Learned estimates of DFT results (not first-principles results).

a-Al2O3–SiO2–GeO2 (32.5 mol% Al2O3, 58.3 mol% SiO2, 9.3 mol% GeO2)
functional: ML-r2SCAN with HSE06's shift
remark: a learned potential made the glass; this method failed a lab check
estimated Tauc gap: 5.56 eV

amorphous Pd84Si16 oxide
functional: ML-r2SCAN with HSE06's shift
remark: a learned potential made the glass; this method failed a lab check
estimated Tauc gap: 3.31 eV

amorphous Sb40Ge14Te46
functional: ML-r2SCAN with HSE06's shift
remark: a learned potential made the glass; this method failed a lab check
estimated Tauc gap: 0.44 eV

amorphous Si62Y38 oxynitride with 51% N
functional: ML-r2SCAN with HSE06's shift
remark: a learned potential made the glass; this method failed a lab check
estimated Tauc gap: 4.41 eV